ML-r2SCAN+rVV10 predicts that tetragonal Co2Cu4PdSe12 in P4mm has a hydrostatic bulk modulus of 65 GPa.
ML-r2SCAN predicts that tetragonal Al4LaY5 in P4/mmm has a hydrostatic bulk modulus of 54 GPa.
ML-r2SCAN gives cubic Au20B6Rh3 in Fm-3m a hydrostatic bulk modulus of 167 GPa.
ML-r2SCAN gives LaMn2B4 in Immm a hydrostatic bulk modulus of 146 GPa.
ML-r2SCAN gives orthorhombic In6LaSc5 in Immm a hydrostatic bulk modulus of 66 GPa.
ML-r2SCAN+rVV10 predicts that orthorhombic Al2In6Ir in Amm2 has a hydrostatic bulk modulus of 66 GPa.
ML-r2SCAN gives Ta3Nb4Pb6 in R-3m a hydrostatic bulk modulus of 67 GPa.
ML-r2SCAN predicts that tetragonal Rh2Zn3Zr in P4/mmm has a hydrostatic bulk modulus of 157 GPa.